compound	symmetry	system	method	remark	result
zircon-type TiSiO4	-	vanadium-on-Ti substitution	ML-r²SCAN with HSE06 band edges	further charges may be stable	transition level above valence band (0/-1) 3.1 eV
ordered CaHg1.5Cd0.5O3	P63/mcm	-	ML-hybrid DFT (HSE06)	-	static permittivity 8
PbI2(0001) (P63mc) [4H polytype] grown on PtGeSe(010) (Pca21)	-	-	ML-r²SCAN+rVV10 with HSE06 band edges	-	valence offset (film less substrate) -1.0 eV
Al3In2BO9	C2/m	T/K = 300	ML-DFT (r2SCAN)	-	isotopically pure lattice thermal conductivity 11 W/(m K)